Estimates, from a fitted model

Correction: the ML-estimated temperature of fusion of Al5NO10 is 2036 kelvin.
The ML-estimated volume per atom of Ag0.9Pt0.1 at room temperature is 16.9 Å³/atom.
Quick answer: KSmGe0.85Si0.15Se4 has a room-temperature ML-estimated band gap of 2.3 electron volts.
GeAs3Ru3F22 (ML-estimated polycrystalline bulk modulus: 16 GPa)
LuSbO4; ML-estimated highest phonon frequency; 92.8 meV
YbN0.03Ni2.97Al9.23 (No. 155) features an ML-estimated lattice parameter c of 16.38 angstroms.
Short answer: ML-estimated Debye temperature of AlGa0.3Te0.7 is 273 K.
BaBi6Te10 -> ML-estimated highest Raman-active frequency: 140 cm⁻¹
Sample: CrOF. Known ML-estimated shear modulus: 90 gigapascals.
Example 2.3. Ba2MgZn4GeP6 has an ML-estimated E_g of 1.04 eV.
Tl3PS3 shows an ML-estimated electron effective mass of around 0.78 m₀.
Caption: Ba7Sn4.5In0.5S15 unit cell. ML-estimated band gap: 2.37 electron-volts.